Machine-learning estimates, not calculations

[estimated r²SCAN+rVV10] LiNbO₂(0001) covered by Pd₄Se(100) (remark: this method failed a lab check: work of separation): work of separation = 1.5 J/m2
[estimated r²SCAN+rVV10] Gd₂BiO₂(001) covered by CuAu(110): work of separation = 2.6 J/m2